Surrogate-model predictions:

With ML-DD-RSH-CAM, we obtain for Se on As's site in HgAsSe3 (space group Pnma) (remark: further charges may be stable) a donor level (+/0) above Ev of 0.69 eV.
With ML-r2SCAN+rVV10, we obtain for the (101) surface of CeBi6O12 (space group P-1) a γ_surf of 0.52 J/m^2.
With ML-r2SCAN+rVV10, we obtain for SrInSnH (space group P3m1) a ΔEf of -0.53 eV atom⁻¹.
With ML-r2SCAN+rVV10 with HSE06 band edges, we obtain for a tetragonal TiAl (001) contact on orthorhombic CdP₂ (100) (remark: this method failed a lab check) a barrier height ΦBn of 0.93 eV.
Calculations on the orthorhombic LaYO₃ (100)/tetragonal HgCdTe₂ (100) [zincblende (110)] heterojunction with ML-r2SCAN+rVV10 with HSE06 band edges yield a valence band offset ΔEv (positive if lower in HgCdTe₂) of -2.12 eV.
Calculations on the Nb₃Sn/GaSb (110) interface with ML-DFT-r2SCAN yield an areal energy density of the interface of 0.70 J/m^2.
Calculations on amorphous aluminum barium oxide (Ba/(Al+Ba) = 0.13) with ML-r2SCAN with HSE06's shift (remark: a learned potential made the glass; this method failed a lab check) yield a predicted Tauc-plot optical bandgap of 5.65 eV.
Calculations on tetragonal SbAu (space group P4/nmm, tetragonal) with ML-DFT-r2SCAN (remark: without LO-TO splitting) yield an ω_max(Γ) of 145 cm^-1.
Calculations on trigonal Co₂MgC₂ (space group P3, trigonal) with ML-DFT-r2SCAN yield a predicted bandgap of 0.00 eV.
Calculations on trigonal DyGeTe (space group P3̄m1, trigonal) with ML-DFT-r2SCAN yield a bulk resistivity at room temperature of 70 micro-ohm cm.
With ML-r2SCAN+rVV10, we obtain for amorphous S34In9Se57 (remark: a learned potential made the glass) a formation energy of -0.03 eV atom⁻¹.
With ML-PBEsol + spin-orbit coupling, we obtain for rhombohedral SrV₂Te₄ (space group R3̄m, rhombohedral) a bulk resistivity at room temperature of 157 micro-ohm cm.